Please note that all values here are machine-learned estimates of the indicated method's results, not actual calculations or measurements. Some random noise has been added.

Here the bulk-to-interface transfer energy (dopant energy at the best interface site minus that in the semiconductor) for an interface between amorphous ScTaO4 and SiGe(001) containing a single Na interstitial (remark: an idealized interface; a learned potential made the glass) is given by ML-estimated r2SCAN as about -2.8 eV.
The ML-estimated r2SCAN prediction for the segregation energy of an extra Ru atom between lattice sites at the interface of Si(110) with an overlayer of LaSn3 (remark: an idealized interface) is about -1.86 eV.
In the ML-estimated r2SCAN description of Se substituting for Si located at the Si(111)/TiAl boundary (remark: an idealized interface), the interface segregation energy (lowest-energy interface site minus semiconductor bulk site) is about -2.73 eV.
For Se occupying one Si site where Pt2Sn3 meets Si(001) (remark: an idealized interface), the segregation energy (energy change on moving the dopant from inside the semiconductor to its most stable interface site) expected from ML-estimated r2SCAN is -1.96 eV.
Entry for N at a site normally held by Ge at the interface that Ge(111) forms with Ca5Si3 (remark: an idealized interface): ML-estimated r2SCAN interface segregation energy = -1.2 eV.
ML-estimated r2SCAN predicts the interface segregation energy (lowest-energy interface site minus semiconductor bulk site) for one vanadium atom in an interstitial position at the interface that Si(001) forms with amorphous In0.8Nb0.2O1.7 (remark: an idealized interface; a learned potential made the glass) to be -0.88 eV.
The entry for substitutional Sn on the Ge site at an interface site in the Ti2Cu3 (relaxed from COD 1525232)/Ge(001) stack (remark: an idealized interface) records the ML-estimated r2SCAN interface segregation energy (lowest-energy interface site minus semiconductor bulk site) as -0.27 eV.
The entry for the WSi2 (MoSi2 type)/SiGe(110) heterointerface hosting a substitutional N atom (remark: an idealized interface) records the ML-estimated r2SCAN segregation energy (minimum dopant energy over interface sites minus its energy within the semiconductor) as about -1.9 eV.
Next is an interstitial Ta atom at the interface of Si(001) with an overlayer of NiZn (remark: an idealized interface), where ML-estimated r2SCAN puts the solute segregation energy (energy with the dopant at its preferred interface site less that with it in the semiconductor) at -1.9 eV.
Within ML-estimated r2SCAN, the best-site segregation energy (interface minus semiconductor interior) for Al on Si(111) with the Au_i defect at the interface (remark: an idealized interface) comes to -3.6 eV.
Property: interface segregation energy; system: Sn on a host lattice site at an interface site in the Al/SiGe(001) stack (remark: an idealized interface); ML-estimated r2SCAN value: about -0.6 eV.
For the best-site segregation energy (interface minus semiconductor interior) of an extra Ru atom between lattice sites at the Si(001) face beneath a layer of CuAl2 (remark: an idealized interface), ML-estimated r2SCAN yields -2.63 eV.
If you need the best-site segregation energy for substitutional Al on the Si site at the VN/Si(110) interface (remark: an idealized interface), ML-estimated r2SCAN gives -2.0 eV.
For a single Al interstitial at the junction of amorphous SiO2 and Si(001) (remark: an idealized interface; a learned potential made the glass), the segregation energy (negative when the best interface site is more stable than a site inside the semiconductor) expected from ML-estimated r2SCAN is about -0.80 eV.
With the ML-estimated r2SCAN functional, the segregation energy (best interface site versus semiconductor bulk, negative values favour pile-up) for interstitial Na in the interfacial region of Er/SiGe(001) (remark: an idealized interface) works out to -1.5 eV.
The ML-estimated r2SCAN prediction for the best-site segregation energy (interface minus semiconductor interior) of interstitial Ta at the interface of Si(110) with an overlayer of NiB (remark: an idealized interface) is -2.7 eV.
Within the ML-estimated r2SCAN approximation, the segregation energy (best interface site versus semiconductor bulk, negative values favour pile-up) for Li on Si(111) with the Hf_i defect at the interface (remark: an idealized interface) takes the value -0.3 eV.
What does ML-estimated r2SCAN give for the dopant segregation energy of the Pt_i defect at the interface that SiGe(001) forms with Ni3Si (Cu3Au type) (remark: an idealized interface)? about -2.2 eV.
